Surrogate-model predictions for known or invented materials:

[ML-r²SCAN] Ce2Hf3Th3Se8S8 (space group R3, no. 146): electron band mass = 31 m₀
[ML-r²SCAN] Sr3SnSeS3 (space group Pm-3m, no. 221): electron band mass = 0.181 m₀
[ML-r2SCAN+rVV10] PtPuCl6 (space group C2/m, no. 12): electron band mass = 9.9 m₀
[ML-r2SCAN+rVV10] Sb2S2Se (space group R-3m, no. 166): electron band mass = 0.193 m₀
[ML-r²SCAN] Ag2AlBO4 (space group Pca2_1, no. 29): electron band mass = 0.45 m₀
[ML-r2SCAN+U] CuScTi4O10 (space group C2/m): electron band mass = 3.5 m₀
[ML-r²SCAN] CaB2C14 (space group Cmm2, no. 35): electron band mass = 0.44 m₀
[ML-r2SCAN+rVV10] C10H8Cl4N2Pt (space group Pc, no. 7): electron band mass = 4.0 m₀
[ML-r2SCAN+rVV10] CoPd3O8 (space group P-1, no. 2): electron band mass = 3.6 m₀
[ML-r²SCAN] HgAs2O6 (space group P-31m, no. 162): electron band mass = 0.238 m₀
[ML-r2SCAN+U+rVV10] CaVMoO6 (space group Cc, no. 9): electron band mass = 7.7 m₀
[ML-r²SCAN] ordered HfCoSb0.5As0.5 (space group I-42d, no. 122): electron band mass = 1.73 m₀
[ML-r²SCAN] Cu3O2(LiO3) (space group P2_1/c, no. 14): electron band mass = 1.66 m₀
[ML-r²SCAN] K4NaInS4 (space group I222, no. 23): electron band mass = 0.38 m₀
[ML-HSE06 with spin-orbit coupling where it matters, over all directions] Ca2HfO4 (space group Pnma, no. 62): electron band mass = 0.56 m₀
[ML-r2SCAN+rVV10] RbTlCaCl4 (space group I4mm): electron band mass = 0.94 m₀